{"compound": "MgP2", "space_group": "Pna21", "method": "ML-DFT-r2SCAN", "lattice contribution to the thermal conductivity at room temperature (directional average, single isotope per element, r2SCAN + BTE) [W m-1 K-1]": 12.4}
{"compound": "BIr6Os16", "space_group": "#194", "method": "ML-r2SCAN, quasi-harmonic to first order", "mean linear thermal expansion coefficient at room temperature from r2SCAN [10⁻⁶/K]": 5.3}
{"compound": "Cu(001)/Ga2O3(11−20) (corundum type)", "method": "ML-r2SCAN+rVV10 with HSE06 band edges", "Schottky barrier Φ_n [eV]": 0.77}
{"compound": "Ca(111) on RuB2(210) (ruthenium diboride structure)", "method": "ML-r2SCAN+rVV10", "remark": "this method failed a lab check", "W_sep [J/m2]": 2.75}